Properties predicted by machine learning for materials that may not exist (not first-principles results)

[an ML model of the study of adsorption in HSE06+D4 (starting from r2SCAN's structures)] Mg7MnScGa8Al7O32 (P1), (001) surface: E_ads of CO (HSE06+D4) = -0.83 eV
[an ML model of the study of adsorption in HSE06 (starting from r2SCAN's structures)] CsBa3Si4 (P21/m, monoclinic), (100)-oriented surface: E_ads(O) from HSE06 = -1.56 eV